These calculated values have been blurred a little, so none is exact

{"compound": "α-Al2O3", "system": "Fe_Al substitution", "method": "approximate HSE06", "(-1/-2) level measured from the valence band maximum [eV]": 7.35}
{"compound": "2H-AlN", "system": "S on N's site next to interstitial N", "method": "approximate HSE06", "remark": "S_N–N_i(+4) has rearranged away from the named sites; S_N–N_i(+4) may not be converged; the host may rearrange around S_N–N_i(+2)", "transition level for +4/+2 relative to the VBM [eV]": 0.91}
{"compound": "β-Ga2O3", "system": "complex of Li substituting for Ga and N in place of one O atom", "method": "approximate HSE06", "thermodynamic charge transition level (+1/0) from the valence band [eV]": 2.4}
{"compound": "α-quartz SiO2", "system": "N replacing an O atom beside Mg in place of one Si atom", "method": "approximate HSE06", "remark": "Mg_Si–N_O can rearrange into a lower defect", "+1/0 charge-state transition energy above the VBM [eV]": 2.6}
{"compound": "beta-Si3N4", "system": "Si_N substitution next to an O_i interstitial", "method": "approximate HSE06", "remark": "Si_N–O_i(+3) can rearrange into a lower defect; the host may rearrange around Si_N–O_i(+3); Si_N–O_i can rearrange into a lower defect", "stabilization energy of the pair in Si_N(+2) + O_i(+1) → Si_N–O_i(+3) [eV]": 5.02}
{"compound": "zinc-blende GaP", "space_group": "F-43m", "system": "cadmium atom occupying a gallium site paired with oxygen replacing a phosphorus atom", "method": "approximate HSE06", "thermodynamic charge transition level (0/-2) from the valence band [eV]": 1.74}
{"compound": "o-HfO2", "space_group": "Pca21", "system": "Zr_Hf-H_i complex", "method": "approximate HSE06", "location of ε(+1/-1) above the valence band edge [eV]": 3.87}
{"compound": "4H-SiC", "system": "Al occupying one Si site with the O_C substitutional defect as its nearest neighbour", "method": "approximate HSE06", "fixed-charge binding energy for Al_Si(-1) + O_C(0) → Al_Si–O_C(-1) [eV]": 0.85}